Within ML-DFT-r2SCAN, NaTiOF₃ (space group Cmc2₁, No. 36) is found to have a CBM effective mass of 4.9 m_0.

Ni₂Pd₅Al (space group Pbam, No. 55) was studied in ML-DFT-r2SCAN, where its K0 equals 179 GPa.

CuGePS (space group R3m, No. 160) was studied in ML-DFT-r2SCAN, where its r2SCAN-calculated ε_inf equals 12.6.

ZrTi2Se4 (space group C2/m) was studied in ML-r2SCAN+rVV10, where its shear modulus of elasticity equals 46.6 GPa.